| formula | space group | functional | static dielectric constant ε_0 |
|---|---|---|---|
| Bi3AuO6 | P2/m | ML-r2SCAN | 45.0 |
| LaNd2NbGeO9 | C222 | ML-r2SCAN | 20.2 |